Approximate values from a learned model for known or invented materials (not first-principles results).

When CaCrTiO6 in Cc is calculated with ML-r²SCAN+U, the predicted bandgap volume deformation potential α$_{V}$ is 0.15 eV.

When Li$_{2}$Tl$_{3}$Co$_{5}$As$_{5}$O$_{20}$ in P-1 is calculated with ML-hybrid DFT (HSE06), the predicted smallest direct band-gap energy E$_{g}$,dir is 3.97 eV.